hexagonal CoCu$_{2}$O$_{3}$Ta$_{3}$ [P$\bar{6}$2m]
functional: ML-DFT (r2SCAN)
bulk resistivity at room temperature: 82 μΩ·cm

tetragonal Bi$_{4}$Pt [I4$_{1}$/a]
functional: ML-PBEsol + SOC
bulk resistivity at room temperature: 67 μΩ·cm

Ti2MnNb2VMo2 [Fm-3m]
functional: ML-DFT (r2SCAN)
bulk resistivity at room temperature: 36.8 μΩ·cm

orthorhombic Ge$_{4}$Tb$_{2}$Ti$_{3}$ [Pnma]
functional: ML-DFT (r2SCAN)
bulk resistivity at room temperature: 137 μΩ·cm

cubic S$_{4}$WZn$_{3}$ [P$\bar{4}$3m]
functional: ML-DFT (r2SCAN)
bulk resistivity at room temperature: 102 μΩ·cm

tetragonal C$_{2}$Rh$_{3}$Si [P4/nmm]
functional: ML-DFT (r2SCAN)
bulk resistivity at room temperature: 20.0 μΩ·cm

orthorhombic NpSn [Cmcm]
functional: ML-DFT (PBEsol)
bulk resistivity at room temperature: 87 μΩ·cm

cubic C$_{4}$TaZr$_{3}$ [Pm$\bar{3}$m]
functional: ML-DFT (r2SCAN)
bulk resistivity at room temperature: 19.6 μΩ·cm